Machine-learning estimates, not calculations

monoclinic HfO2 [P21/c], defect pair of the C interstitial and the Ni interstitial by ML-DFT-HSE06 (remark: shallow levels aren't counted) → (−/2−) charge transition level above the VBM 3.69 eV